Surrogate-model predictions

## diamond (carbon), C_i–Cl_i complex
estimated DFT-HSE06 results
binding energy (> 0 is attractive) for (C_i-Cl_i) (q = -1) formed from C_i (q = -1) + Cl_i (q = 0): 4.84 eV

## ordered Hf0.5Zr0.5O2 (No. 7), C_O–Na_Hf complex, compositionally ordered alloy
estimated DFT-HSE06 results
binding energy (> 0 is attractive) for Fermi level at the host's own trapped hole's level: 2.06 eV